crystal & functional & remark & work of separation [J/m²] \\
\hline
Tl(0001)/ZnF$_{2}$(100) & ML-r²SCAN+rVV10 & this method failed a lab check & 0.3 \\